Approximate values from a learned model (not first-principles results)

- W3Y8O22 (#4): ML-r2SCAN low-frequency dielectric constant 22.3